Estimates only: a machine-learned model predicted what each named method would give, and no value below is a calculation or measurement. Some random noise has been added.

Property: defect binding energy (pair and separate parts all uncharged, positive means bound); system: the first-neighbour pair formed by Fe occupying one Ce site and a single Ce vacancy in CeO2 (Fm-3m); surrogate HSE06 value: about -0.2 eV.
Estimated binding energy (cost of moving the two defects far apart, all species neutral) for Fe at an interstitial site as a nearest neighbour of the Fe_i defect in polar orthorhombic HfO2 (surrogate HSE06): about 0.6 eV.
The table lists the surrogate HSE06 neutral-pair binding energy (positive when the pair is more stable than its separate neutral parts) for the nearest-neighbour pair of substitutional S on the O site and a single Si vacancy in α-quartz SiO2 as about 5.8 eV.
Next is the nearest-neighbour pair of As on the P sublattice and the H_P substitutional defect in GaP (F-43m), where surrogate HSE06 puts the pair binding strength (energy by which the neutral pair lies below its separate neutral constituents) at 0.4 eV.
System: the B adatom and the Mo adatom side by side in monolayer MoS2 (remark: all defects neutral); functional: surrogate HSE06; pairwise binding energy: about 1.7 eV.
For a complex of a vacancy on the S sublattice and a single In atom replacing Zn at nearest-neighbour separation in zinc-blende ZnS, the neutral binding energy (referenced to the two isolated neutral defects, positive if pairing is favoured) expected from surrogate HSE06 is 2.0 eV.
Surrogate HSE06 | an interstitial Li atom and the Li_i defect side by side in Al2O3 (C2/m) | binding energy (separated minus paired, all defects neutral) | about 0.5 eV
System: the nearest-neighbour pair of Mn substituting for Si and the Si vacancy in Si3N4; functional: surrogate HSE06; pair stabilization energy (energy saved by combining two neutral defects into a neutral complex): 2.6 eV.
Entry for the first-neighbour pair formed by a single B interstitial and the Cu_i defect in CdTe: surrogate HSE06 pair binding strength (energy by which the neutral pair lies below its separate neutral constituents) = 1.37 eV.
The short answer is that the surrogate HSE06 pair dissociation energy (energy needed to split the neutral pair into isolated neutral defects) for Sb on the N sublattice adjacent to one Fe atom in place of a host B atom in bulk hexagonal BN is 3.49 eV.
The surrogate HSE06 pair binding strength (energy by which the neutral pair lies below its separate neutral constituents) for an interstitial Li atom and one Mn atom in an interstitial position on neighbouring sites in CdTe is 0.9 eV.
